Estimated by a model fitted to DFT

WTe₂(001)/KN₃(100) stack by estimated r²SCAN+rVV10 (remark: this method failed a lab check: work of separation) → work of separation 0.23 J/m²
Sr₂B₂O₅(101)/rhombohedral Ga₂O₃(011̄2) stack by estimated r²SCAN+rVV10 → work of separation 1.11 J/m²